Neural-network predictions for known or invented materials.

crystal  symmetry  case  theory  remark  result
SrBaZnP2  Cmc21  Zn vacancy, in the growth that favours it most  ML-r2SCAN with HSE06 band edges  further charges may be stable  midgap formation energy 1.3 eV
monoclinic BaB2Se4  Cc  N on the Se site, optimal growth conditions for forming the defect  ML-r2SCAN+rVV10 with HSE06 band edges  further charges may be stable  midgap formation energy 2.1 eV
tetragonal MgBS2  I-42d  missing B atom, optimal growth conditions for forming the defect  ML-r2SCAN with HSE06 band edges  further charges may be stable  midgap formation energy 0.6 eV
orthorhombic Ag2GeTeS2  Imm2  Ti on the Ag site  an ML model of the study of a defect (r2SCAN, against HSE06's band edges)  further charges may be stable  defect formation energy for a midgap Fermi level, minimized over the allowed atomic chemical potentials 2.1 eV
orthorhombic RaY2O4 (radium yttrium oxide)  Pnma  antisite Ra on the Y sublattice, optimal growth conditions for forming the defect  ML-r2SCAN with HSE06 band edges  further charges may be stable  midgap formation energy 0.6 eV
C8H9IO2  Cmc21  Te on I's site, in the growth that favours it most  ML-r2SCAN with HSE06 band edges  further charges may be stable  midgap formation energy 1.2 eV
orthorhombic BeMg2Te2S  Cmc21  As on the Te site, optimal growth conditions for forming the defect  ML-r2SCAN with HSE06 band edges  further charges may be stable  midgap formation energy 0.5 eV
monoclinic TlBi4In7S18 (thallium bismuth indium sulfide)  Pm  interstitial Ru atom, optimal growth conditions for forming the defect  ML-r2SCAN with HSE06 band edges  further charges may be stable  midgap formation energy 1.1 eV
monoclinic Zn2Si2As3P  C2  Al on the Si site, optimal growth conditions for forming the defect  ML-r2SCAN with HSE06 band edges  further charges may be stable  midgap formation energy -0.1 eV
ZnSb2O4  P42/mbc  interstitial Cu, in the growth that favours it most  ML-r2SCAN with HSE06 band edges  further charges may be stable  midgap formation energy 1.3 eV
chalcopyrite magnesium germanium arsenide  -  Bi on the Ge site  an ML model of the study of a defect (r2SCAN, against HSE06's band edges)  further charges may be stable  defect formation energy for a midgap Fermi level, minimized over the allowed atomic chemical potentials 1.4 eV
rhombohedral ordered In1.5Al0.5O3  R-3  Mg on the In site, optimal growth conditions for forming the defect  ML-r2SCAN with HSE06 band edges  further charges may be stable  midgap formation energy 1.3 eV
monoclinic Na6HCl5  C2/m  missing H atom  an ML model of the study of a defect (r2SCAN, against HSE06's band edges, with one trapped carrier's self-interaction removed)  further charges may be stable  defect formation energy for a midgap Fermi level, minimized over the allowed atomic chemical potentials 0.5 eV
triclinic Sm4Sr3Rb3IO10  P-1  interstitial Ge atom  an ML model of the study of a defect (r2SCAN, against HSE06's band edges, with one trapped carrier's self-interaction removed)  further charges may be stable  defect formation energy for a midgap Fermi level, minimized over the allowed atomic chemical potentials 3.3 eV
hexagonal FrK2As (francium potassium arsenide)  P63cm  interstitial K, optimal growth conditions for forming the defect  ML-r2SCAN with HSE06 band edges  further charges may be stable  midgap formation energy 0.3 eV
CaSr3F8  Pm-3m  Li on Sr's site, in the growth that favours it most  ML-r2SCAN with HSE06 band edges  further charges may be stable  midgap formation energy -0.5 eV
cubic Ac3Ga5O12 (actinium gallium oxide)  Ia-3d  Sr on the Ac site  an ML model of the study of a defect (r2SCAN, against HSE06's band edges)  further charges may be stable  defect formation energy for a midgap Fermi level, minimized over the allowed atomic chemical potentials 0.4 eV
Li2CdGeS4  Pmn21  Hf on Cd's site, in the growth that favours it most  ML-r2SCAN with HSE06 band edges  further charges may be stable  midgap formation energy 1.7 eV
BaCuSi2P3  P21/m  interstitial Rh, in the growth that favours it most  ML-r2SCAN with HSE06 band edges  further charges may be stable  midgap formation energy 2.3 eV
orthorhombic Mn2SiO5  Pnnm  interstitial Hg atom  an ML model of the study of a defect (r2SCAN, against HSE06's band edges)  further charges may be stable  defect formation energy for a midgap Fermi level, minimized over the allowed atomic chemical potentials 2.3 eV
BiRh3S6  P-31c  interstitial S, in the growth that favours it most  ML-r2SCAN with HSE06 band edges  further charges may be stable  midgap formation energy 1.8 eV
orthorhombic CuHg2InS4 (copper mercury indium sulfide)  Pmn21  Pm on the Cu site, optimal growth conditions for forming the defect  ML-r2SCAN with HSE06 band edges  further charges may be stable  midgap formation energy 1.1 eV
rhombohedral ordered ZnSe0.5S0.5  R3m  missing Se atom, optimal growth conditions for forming the defect  ML-r2SCAN with HSE06 band edges  further charges may be stable  midgap formation energy 1.9 eV
monoclinic barium diselenide  C2/c  Sb on the Se site, optimal growth conditions for forming the defect  ML-r2SCAN+rVV10 with HSE06 band edges  further charges may be stable  midgap formation energy 2.1 eV
trigonal SnSb2I2  P-3m1  interstitial Ca atom  an ML model of the study of a defect (r2SCAN+rVV10, against HSE06's band edges)  further charges may be stable  defect formation energy for a midgap Fermi level, minimized over the allowed atomic chemical potentials 1.7 eV
AlVO4  P-1  Cl on O's site, in the growth that favours it most  ML-r2SCAN with HSE06 band edges  further charges may be stable  midgap formation energy 1.1 eV
Li3HgAsS3O2  Cm  interstitial S, in the growth that favours it most  ML-r2SCAN with HSE06 band edges  further charges may be stable  midgap formation energy 1.5 eV
rhombohedral Ba6HfNb4O18 (barium hafnium niobium oxide)  R-3m  missing Hf atom, optimal growth conditions for forming the defect  ML-r2SCAN with HSE06 band edges  further charges may be stable  midgap formation energy 1.8 eV
GaAl3N4  Cm  Ho on Al's site  an ML model of the study of a defect (r2SCAN, against HSE06's band edges)  further charges may be stable  defect formation energy for a midgap Fermi level, minimized over the allowed atomic chemical potentials 1.9 eV
orthorhombic Y3GaS6 (yttrium gallium sulfide)  Cmc21  interstitial S, optimal growth conditions for forming the defect  ML-r2SCAN with HSE06 band edges  further charges may be stable  midgap formation energy 1.2 eV
CaH2P2O7  C2/c  C on O's site, in the growth that favours it most  ML-r2SCAN with HSE06 band edges  further charges may be stable  midgap formation energy 5.1 eV
cubic MgAgAsS3  P213  P on the S site  an ML model of the study of a defect (r2SCAN, against HSE06's band edges)  further charges may be stable  defect formation energy for a midgap Fermi level, minimized over the allowed atomic chemical potentials 2.6 eV